Machine-learning estimates, not calculations

Q: What does ML-HSE06 hybrid DFT give for interstitial Co next to interstitial N in wurtzite GaN [P63mc]?
A: The binding energy (positive if they attract) (Fermi level at the valence band's top) is -0.77 eV.

Q: What does ML-estimated HSE06 hybrid DFT give for Li on Hf's site next to Si on Hf's site in monoclinic HfO2 [P21/c]?
A: The binding energy (positive if they attract) (Fermi level at mid-gap) is 1.01 eV.

Q: What does ML-predicted r2SCAN meta-GGA give for diffusion of interstitial magnesium in zinc-blende ZnTe [F-43m, cubic] (q=+2)?
A: The migration barrier is 0.65 eV.

Q: What does ML-estimated HSE06 hybrid DFT give for Mg on Zn's site next to Se on O's site in InGaZnO4 [P2/m] (an ordered alloy) (remark: shallow levels aren't counted)?
A: The transition level above valence band (+4/+2) is 0.23 eV.

Task: estimate the ML-HSE06 hybrid DFT result for V_Ga–Hf_Ga in CuAu-type In0.5Ga0.5As (atomically ordered alloy).
Answer: binding energy (positive if they attract) (Hf_Ga(+1) + v_Ga(-3) → Hf_Ga–v_Ga(-2)) 0.97 eV

Q: What does surrogate HSE06 hybrid DFT give for the vanadium interstitial complexed with a vacancy on the germanium sublattice in quartz-type GeO2 (remark: shallow levels aren't counted)?
A: The transition level below conduction band (-1/-2) is 1.12 eV.

Q: What does ML-HSE06 hybrid DFT give for In_Zr–Be_Zr in monoclinic ZrO2 [P21/c, monoclinic] (remark: shallow levels aren't counted)?
A: The transition level above valence band (-1/-3) is 1.83 eV.

Task: estimate the ML-predicted HSE06 hybrid DFT result for Y_Ti–Al_Sr in tetragonal SrTiO3.
Answer: binding energy (positive if they attract) (Al_Sr(+1) + Y_Ti(-1) → Al_Sr–Y_Ti(0)) 0.2 eV